# A fitted model's guesses for known or invented materials (not simulated directly)

According to ML-r²SCAN+rVV10, amorphous Fe56Al44 oxide (remark: a learned potential made the glass) has a formation energy E_f of -2.62 eV per atom. According to ML-r²SCAN+rVV10, a-Al0.51Zr0.35Ge0.14OxNy (N/(N+O) = 0.71) (remark: a learned potential made the glass) has a formation energy E_f of -1.82 eV per atom. According to ML-r²SCAN+rVV10, amorphous Nb33Ba27Bi21Se19 oxide (remark: a learned potential made the glass) has a formation energy E_f of -2.40 eV per atom. According to ML-r²SCAN+rVV10, a-Nb33Se40Si27 (remark: a learned potential made the glass) has a formation energy E_f of -0.48 eV per atom. According to ML-r²SCAN+rVV10, a-C48H40Zr12 (1.971 g/cm3) (remark: a learned potential made the glass) has a formation energy E_f of -0.04 eV per atom. According to ML-r²SCAN+rVV10, amorphous Te59Ni23P18 oxide (remark: a learned potential made the glass) has a formation energy E_f of -1.46 eV per atom. At the ML-r²SCAN+rVV10 level, amorphous Hf58Sr25Ga10Zr7 oxide (remark: a learned potential made the glass) shows a formation energy E_f of -3.50 eV per atom. According to ML-r²SCAN+rVV10, a-Ge0.59Zr0.41O2 (remark: a learned potential made the glass) has a formation energy E_f of -2.50 eV per atom. At the ML-r²SCAN+rVV10 level, a-P0.9As0.1 (remark: a learned potential made the glass) shows a formation energy E_f of 0.06 eV per atom. According to ML-r²SCAN+rVV10, a-La0.86Ti0.14O1.57 (remark: a learned potential made the glass) has a formation energy E_f of -3.67 eV per atom. At the ML-r²SCAN+rVV10 level, a-In0.42Si0.4Sn0.18O1.79 (remark: a learned potential made the glass) shows a formation energy E_f of -2.25 eV per atom. According to ML-DFT-r2SCAN, a-Nb24Ni52Ti24 (remark: a learned potential made the glass) has a formation energy E_f of -0.17 eV per atom. At the ML-r²SCAN+rVV10 level, amorphous Ti63H16O11C10 at 2.371 g/cm³ (remark: a learned potential made the glass) shows a formation energy E_f of -0.69 eV per atom. According to ML-r²SCAN+rVV10, a-Hf0.52Lu0.34Si0.14OxNy (N/(N+O) = 0.13) (remark: a learned potential made the glass) has a formation energy E_f of -3.36 eV per atom. At the ML-r²SCAN+rVV10 level, a-Hf0.61Y0.22Al0.14W0.03O1.85 (remark: a learned potential made the glass) shows a formation energy E_f of -3.65 eV per atom. At the ML-r²SCAN+rVV10 level, amorphous Ti48La43Ta9 oxide (remark: a learned potential made the glass) shows a formation energy E_f of -3.56 eV per atom. At the ML-r²SCAN+rVV10 level, a-Si0.5Ca0.27B0.23O1.615 (remark: a learned potential made the glass) shows a formation energy E_f of -3.00 eV per atom. At the ML-r²SCAN+rVV10 level, amorphous Ta62Hf19Bi19 oxide (remark: a learned potential made the glass) shows a formation energy E_f of -2.92 eV per atom. At the ML-r²SCAN+rVV10 level, amorphous Ga48Si41Mg11 oxide (remark: a learned potential made the glass) shows a formation energy E_f of -2.49 eV per atom. According to ML-r²SCAN+rVV10, a-Ge23Sb33Te44 (remark: a learned potential made the glass) has a formation energy E_f of 0.07 eV per atom. At the ML-r²SCAN+rVV10 level, a-Zr0.62Ti0.28Si0.1O2 (remark: a learned potential made the glass) shows a formation energy E_f of -3.49 eV per atom. At the ML-r²SCAN+rVV10 level, amorphous Si28S72 (remark: a learned potential made the glass) shows a formation energy E_f of -0.55 eV per atom. According to ML-DFT-r2SCAN, a-B60Co14Ti26 (remark: a learned potential made the glass) has a formation energy E_f of -0.42 eV per atom. According to ML-r²SCAN+rVV10, amorphous Si66N27H7 at 2.596 g/cm³ (remark: a learned potential made the glass) has a formation energy E_f of -0.31 eV per atom.